Estimated by a model fitted to DFT

Calculations on a defect pair of vanadium in an interstitial position and a carbon antisite on the silicon site in 4H-silicon carbide with ML-HSE06 yield a complex binding energy (neutral pair from neutral constituents, > 0 is attractive) of 1.89 eV.

Calculations on a vacancy of Si next to interstitial vanadium (V, which isn't a vacancy) in diamond cubic Si (Fd-3m) with surrogate HSE06 hybrid DFT (remark: shallow levels aren't counted) yield a trap level E_t − E_v (0/-) of 0.76 eV.